Machine-learning estimates for known or invented materials (not calculations)

When C2H3ClCuN (Pnma) is calculated with ML-r2SCAN+rVV10, the average electron effective mass is 2.4 m_e.

We ran ML-r2SCAN+U on BaCaFe2O5 (Pna21, No. 33) and found that its average electron effective mass is 20 m_e.

We ran ML-r2SCAN+U on Tl3Hg2ZnF9 (P-3m1, No. 164) and found that its average electron effective mass is 0.7 m_e.

We ran ML-r2SCAN meta-GGA on PbTa7O19 (Pnn2) and found that its average electron effective mass is 2.5 m_e.

When Fr2Sr(CO3)2 (R-3m, No. 166) is calculated with ML-r2SCAN meta-GGA, the average electron effective mass is 0.5 m_e.

When NaLi5ZnS4 (Cmcm) is calculated with ML-r2SCAN+rVV10, the average electron effective mass is 0.4 m_e.

When Sr2SiHfO6 (Fm-3m, No. 225) is calculated with ML-r2SCAN meta-GGA, the average electron effective mass is 0.8 m_e.

We ran ML-HSE06 with spin-orbit coupling where it matters, over all directions on KPO2NH (R-3, No. 148) and found that its average electron effective mass is 0.5 m_e.

When beta-NaFeO2-type magnesium tin nitride is calculated with ML-r2SCAN meta-GGA, the average electron effective mass is 0.19 m_e.

When BiLuO3 (R3c) is calculated with ML-r2SCAN meta-GGA, the average electron effective mass is 0.8 m_e.

We ran ML-r2SCAN+rVV10 on SrSbTe2F (P4/nmm, No. 129) and found that its average electron effective mass is 0.14 m_e.

When Zn2Bi6Te4Se2S5 (P-3m1, No. 164) is calculated with ML-r2SCAN+rVV10, the average electron effective mass is 0.22 m_e.

We ran ML-r2SCAN meta-GGA on BaSi(PO4)2 (C2/m, No. 12) and found that its average electron effective mass is 0.6 m_e.

We ran ML-r2SCAN+rVV10 on BaAg2SnSe2O2 (C2, No. 5) and found that its average electron effective mass is 0.26 m_e.

When Ca2LaTaN4 (Pmn21, No. 31) is calculated with ML-r2SCAN meta-GGA, the average electron effective mass is 1.0 m_e.

When LiCr2SbO8 (I-4m2, No. 119) is calculated with ML-r2SCAN+U, the average electron effective mass is 2.4 m_e.

We ran ML-r2SCAN+rVV10 on Na4AcY2ScTe8 (P21/c, No. 14) and found that its average electron effective mass is 0.8 m_e.

We ran ML-r2SCAN+rVV10 on C12H9CdCl2N3 (P-1) and found that its average electron effective mass is 6 m_e.

When CaCdVO3Te (C2, No. 5) is calculated with ML-r2SCAN meta-GGA, the average electron effective mass is 4 m_e.

We ran ML-r2SCAN meta-GGA on PdInF6 (P-1, No. 2) and found that its average electron effective mass is 6 m_e.

We ran ML-r2SCAN+rVV10 on RbAtBr4 (C2/c, No. 15) and found that its average electron effective mass is 2.1 m_e.

When Rb2NaTlBr6 (P21/c, No. 14) is calculated with ML-r2SCAN+rVV10, the average electron effective mass is 0.7 m_e.

We ran ML-r2SCAN meta-GGA on Ca7NbGe2N9 (P21/m) and found that its average electron effective mass is 0.6 m_e.

We ran ML-r2SCAN+rVV10 on K2ThOTe2 (Pbca) and found that its average electron effective mass is 1.5 m_e.